# Estimates from a network trained on simulations for known or invented materials (not calculations)

Within ML-r²SCAN with HSE06 band edges, zirconium monosilicide deposited on diamond(110) (remark: this method failed a lab check) is found to have an electron injection barrier of 4.3 eV.
Sc2Co3Sn2SbO12 (R3) was studied in ML-r²SCAN+U, where its compression modulus equals 181 GPa.
Within ML-r²SCAN+U, Ni3Ta2O8 (I41/a) (remark: without LO-TO splitting) is found to have an ω_max(Γ) of 830 cm^-1.
Interstitial Cu in BaSrCu2S3 (Pnma) was studied in ML-DD-RSH-CAM (remark: further charges may be stable), where its (+/0) defect level above the top of the valence band equals 2.6 eV.
Within ML-r²SCAN+rVV10, without spin-orbit coupling, averaged at 300 K, over all directions, Mg₃V₂WO₁₁ (Imm2) is found to have a direction-averaged hole mass of 4 mₑ.
C₆H₁₆Fe₂F₄N₂O₆As₂ (P2₁/c) was studied in ML-r²SCAN+rVV10, where its formation energy equals -0.8 eV per atom.
Within ML-r²SCAN, Nb₆AlNi₂Ir₁₅ (Pmn2₁) is found to have a formation energy of -0.6 eV per atom.
MgTa2O6 (R3) (temperature: 300) was studied in ML-r²SCAN, where its isotopically pure average lattice thermal conductivity at 300 K (r2SCAN, BTE) equals 7 W/mK.